Learned estimates of DFT results.

[ML-r2SCAN] La2LiO6Os (Pnma, #62): phonon free energy at 600 K = -67 meV atom⁻¹
[ML-r2SCAN] Ba2CdLa4O10Pd (Cmmm, #65): phonon free energy at 600 K = -115 meV atom⁻¹
[ML-r2SCAN] BaC2O6Pb (Cmcm, #63): phonon free energy at 600 K = -42 meV atom⁻¹
[ML-r2SCAN] Al2C (P-3m1, #164): phonon free energy at 600 K = -13 meV atom⁻¹
[ML-r²SCAN+rVV10] Cr2NbTe3 (P21/m, #11): phonon free energy at 600 K = -180 meV atom⁻¹
[ML-r2SCAN] AgF2Sr (R-3m, #166): phonon free energy at 600 K = -175 meV atom⁻¹
[ML-r2SCAN] AlInN4Zn3 (I-4m2, #119): phonon free energy at 600 K = -47 meV atom⁻¹
[ML-r²SCAN+rVV10] Br3Ca3P (I4132, #214): phonon free energy at 600 K = -175 meV atom⁻¹
[ML-r2SCAN] B2HgSe4 (I-4, #82): phonon free energy at 600 K = -125 meV atom⁻¹
[ML-r²SCAN+U] NaO3U (Pm-3m, #221): phonon free energy at 600 K = -110 meV atom⁻¹
[ML-r²SCAN+rVV10] SrAl2Te4 (P3m1): phonon free energy at 600 K = -200 meV atom⁻¹
[ML-r²SCAN+rVV10] As3InRb6 (P21/m, #11): phonon free energy at 600 K = -267 meV atom⁻¹
[ML-r2SCAN] Al2N4SiZn (I-42m, #121): phonon free energy at 600 K = 24 meV atom⁻¹
[ML-r²SCAN+U] O5PSi2 (C2/c, #15): phonon free energy at 600 K = 12 meV atom⁻¹
[ML-r2SCAN] Rb4CePa3O12 (Im-3m): phonon free energy at 600 K = -118 meV atom⁻¹
[ML-r²SCAN+U] LiMoO6Sr2 (P21/c, #14): phonon free energy at 600 K = -78 meV atom⁻¹
[ML-r2SCAN] C3Ca3Cl2 (Cmcm, #63): phonon free energy at 600 K = -73 meV atom⁻¹
[ML-r²SCAN+rVV10] CaSb2Sr2 (Cmc21, #36): phonon free energy at 600 K = -224 meV atom⁻¹
[ML-r2SCAN] SiRhSe (P21/c): phonon free energy at 600 K = -101 meV atom⁻¹
[ML-r2SCAN] FGaKO4P (Cc, #9): phonon free energy at 600 K = -33 meV atom⁻¹
[ML-r2SCAN] Mn3Se6W (R3, #146): phonon free energy at 600 K = -184 meV atom⁻¹
[ML-r2SCAN] F3Nd3O6U (P63/m, #176): phonon free energy at 600 K = -82 meV atom⁻¹
[ML-r²SCAN+U] Ba2ZrSeO6 (I4/mmm): phonon free energy at 600 K = -91 meV atom⁻¹
[ML-r2SCAN] Rb4Bi2O5 (Cm): phonon free energy at 600 K = -172 meV atom⁻¹
[ML-r2SCAN] Ag6Cd2Cu6Si3Sr3 (Cm, #8): phonon free energy at 600 K = -197 meV atom⁻¹
[ML-r²SCAN+U] F6GaNiPd (C2/c, #15): phonon free energy at 600 K = -93 meV atom⁻¹
[ML-r2SCAN] NiOSe (P213, #198): phonon free energy at 600 K = -99 meV atom⁻¹
[ML-r²SCAN+U] CaNi2O8P2 (R-3, #148): phonon free energy at 600 K = -13 meV atom⁻¹
[ML-r²SCAN+rVV10] ErSe2Tl (R-3m, #166): phonon free energy at 600 K = -240 meV atom⁻¹
[ML-r2SCAN] CaMgGe (Pmma): phonon free energy at 600 K = -147 meV atom⁻¹
[ML-r²SCAN+rVV10] As6H6Li2O6 (C2/m): phonon free energy at 600 K = 11 meV atom⁻¹
[ML-r2SCAN] CdK2O4Si (Pca21, #29): phonon free energy at 600 K = -81 meV atom⁻¹